Task: estimate the ML-DFT-HSE06 result for Mo<sub>3</sub>CrAs<sub>8</sub> (space group F-43m, #216).
Answer: predicted band gap 0.0 eV

Q: What does ML-DFT-HSE06 give for C4H8F2RhO2 (space group C2/c)?
A: The predicted band gap is 3.1 eV.

Task: estimate the ML-DFT-HSE06 result for AlSi<sub>2</sub>P (space group I-42d, #122).
Answer: predicted band gap 1.3 eV

Task: estimate the ML-HSEsol result for CuCa2O3 (space group C2/m).
Answer: predicted band gap 3.3 eV

Q: What does ML-DD-r²SCANH with spin-orbit coupling give for AuLaNa<sub>2</sub>S<sub>4</sub> (space group P-1, #2)?
A: The predicted band gap is 2.1 eV.

Task: estimate the ML-DFT-HSE06 result for In<sub>2</sub>MnO<sub>4</sub> (space group Imma, #74).
Answer: predicted band gap 0.8 eV

Task: estimate the ML-DD-RSH-CAM result for Y2Tl2Bi2Te3Se4 (space group P2/m).
Answer: predicted band gap 0.9 eV

Task: estimate the ML-DFT-HSE06 result for ordered Mg<sub>0.125</sub>Zn<sub>0.875</sub>O (space group P3m1, #156).
Answer: predicted band gap 2.8 eV

Task: estimate the ML-DD-r²SCANH with spin-orbit coupling result for Ga<sub>2</sub>CaTe<sub>4</sub> (space group Cccm, #66).
Answer: predicted band gap 1.1 eV

Q: What does ML-DFT-HSE06 give for AlTaBa<sub>4</sub>Si<sub>4</sub>Te<sub>4</sub> (space group Cmmm, #65)?
A: The predicted band gap is 0.0 eV.

Task: estimate the ML-DFT-HSE06 result for Al<sub>2</sub>Sr<sub>3</sub>O<sub>6</sub> (space group R-3, #148).
Answer: predicted band gap 4.9 eV

Q: What does ML-DFT-HSE06 give for C<sub>12</sub>H<sub>12</sub>F<sub>6</sub>O<sub>4</sub>In (space group P-1, #2)?
A: The predicted band gap is 4.8 eV.

Q: What does ML-DFT-HSE06 give for Rb2Li3GaS4 (space group Ibam)?
A: The predicted band gap is 4.3 eV.

Task: estimate the ML-DFT-HSE06 result for V2IBr5 (space group P1).
Answer: predicted band gap 2.3 eV

Q: What does ML-DFT-HSE06 give for Mg<sub>24</sub>Sn<sub>8</sub>O<sub>33</sub> (space group Cm, #8)?
A: The predicted band gap is 2.0 eV.

Task: estimate the ML-DFT-HSE06 result for NaAlGeO4 (space group I-4).
Answer: predicted band gap 6.0 eV